# ML-estimated electron effective mass of Ga5AgSb2Te11: 1.22 m_e